Predictions of a model fitted to DFT for materials that may not exist:

* VAu$_2$/CdS(000-1) metal-semiconductor junction: ML-r²SCAN interfacial energy 0.52 J/m^2
* In$_{0.6875}$Al$_{0.3125}$As$_{0.5}$P$_{0.5}$/In$_{0.75}$Ga$_{0.25}$As$_{0.1875}$P$_{0.8125}$ grown on InSb(110): ML-HSE06 + SOC (remark: this method failed a lab check) conduction band offset ΔE$_c$ (positive if lower in the first layer) -0.19 eV